compound	functional	remark	result
orthorhombic Cu2CdGeS4(010) with an orthorhombic TiGe2(111) overlayer	ML-r²SCAN+rVV10 with HSE06 band edges	this method failed a lab check	electron barrier 0.6 eV
hexagonal BN(0001)/tetragonal ScVO4(101)	ML-r²SCAN+rVV10	this method failed a lab check	work of separation 0.4 J/m²